Surrogate-model predictions

{"formula": "film of orthorhombic Cu2GeTe3(121) on SnSe(100) (Pnma)", "xc": "ML-r2SCAN+rVV10", "remark": "this method failed a lab check: work of separation", "ideal work of separation [J m⁻²]": 0.34}
{"formula": "film of tetragonal FeNi(001) on tetragonal V3B2(201)", "xc": "ML-r2SCAN+rVV10", "ideal work of separation [J m⁻²]": 5.34}
{"formula": "P4/mmm FePt(100) on I4/mmm Bi2O2Te(103)", "xc": "ML-r2SCAN+rVV10", "remark": "this method failed a lab check: work of separation", "ideal work of separation [J m⁻²]": 1.84}
{"formula": "film of hexagonal NbAu2(11-20) on orthorhombic CrB(021)", "xc": "ML-r2SCAN+rVV10", "ideal work of separation [J m⁻²]": 4.39}
{"formula": "film of tetragonal Ba2Nb5O9(001) on tetragonal MoSi2(101)", "xc": "ML-r2SCAN+rVV10", "ideal work of separation [J m⁻²]": 1.61}
{"formula": "Fm-3m LaSe(100) on I4/mmm Ba2ZnN2(001)", "xc": "ML-r2SCAN+rVV10", "remark": "this method failed a lab check: work of separation", "ideal work of separation [J m⁻²]": 1.8}
{"formula": "La(001) on NaF(110) (rock salt structure)", "xc": "ML-r2SCAN+rVV10", "remark": "this method failed a lab check: a work of adhesion's change between two substrates", "ideal work of separation [J m⁻²]": 0.74}
{"formula": "I4/mmm TiGa3(101) on Fd-3m Bi2Ir2O7(111)", "xc": "ML-r2SCAN+rVV10", "ideal work of separation [J m⁻²]": 2.91}
{"formula": "film of hexagonal Mg(10-11) on α-Ga(001)", "xc": "ML-r2SCAN+rVV10", "ideal work of separation [J m⁻²]": 1.46}
{"formula": "film of rock-salt TbTe(100) on tetragonal Ti4O5(100)", "xc": "ML-r2SCAN+rVV10", "ideal work of separation [J m⁻²]": 1.57}
{"formula": "Fm-3m Rh(110) on P4/nmm HfSiS(001)", "xc": "ML-r2SCAN+rVV10", "ideal work of separation [J m⁻²]": 2.08}
{"formula": "film of cubic AlP(110) on cubic Li2AgSb(110)", "xc": "ML-r2SCAN+rVV10", "ideal work of separation [J m⁻²]": 0.8}
{"formula": "P63/m LaBr3(10-10) on F-43m GaAs(111)B", "xc": "ML-r2SCAN+rVV10", "ideal work of separation [J m⁻²]": 0.24}
{"formula": "film of cubic LaH2(110) on tetragonal Y2BiO2(101)", "xc": "ML-r2SCAN+rVV10", "ideal work of separation [J m⁻²]": 1.42}
{"formula": "film of cubic DyH2(111) on A15 Nb3Te(111)", "xc": "ML-r2SCAN+rVV10", "ideal work of separation [J m⁻²]": 2.24}
{"formula": "film of cubic YB12(100) on cubic Cu3TaS4(100)", "xc": "ML-r2SCAN+rVV10", "remark": "this method failed a lab check: work of separation", "ideal work of separation [J m⁻²]": 1.2}
{"formula": "film of hexagonal YGa2(10-11) on trigonal Ag2F(01-11)", "xc": "ML-r2SCAN+rVV10", "ideal work of separation [J m⁻²]": 2.05}
{"formula": "film of tetragonal TiAlN2(001) [rock salt (100)] on cubic ScNiSb(100)", "xc": "ML-r2SCAN+rVV10", "remark": "this method failed a lab check: work of separation", "ideal work of separation [J m⁻²]": 2.22}
{"formula": "film of hexagonal Re(0001) on rock-salt HoAs(100)", "xc": "ML-r2SCAN+rVV10", "ideal work of separation [J m⁻²]": 2.4}
{"formula": "film of cubic CoGa(110) on monoclinic CuAl(10-1)", "xc": "ML-r2SCAN+rVV10", "ideal work of separation [J m⁻²]": 3}
{"formula": "film of tetragonal Cr5B3(001) on tetragonal WSi2(110)", "xc": "ML-r2SCAN+rVV10", "ideal work of separation [J m⁻²]": 5.51}
{"formula": "Fm-3m Pt(111) on P-3m1 Ba5Nb4O15(0001)", "xc": "ML-r2SCAN+rVV10", "remark": "this method failed a lab check: work of separation", "ideal work of separation [J m⁻²]": 0.78}
{"formula": "film of trigonal Ni2In3(0001) on cubic GaP(110)", "xc": "ML-r2SCAN+rVV10", "remark": "this method failed a lab check: work of separation", "ideal work of separation [J m⁻²]": 1.23}
{"formula": "Ibam Ti6Ge5(010) on I4/mmm HfH2(101)", "xc": "ML-r2SCAN+rVV10", "ideal work of separation [J m⁻²]": 2.58}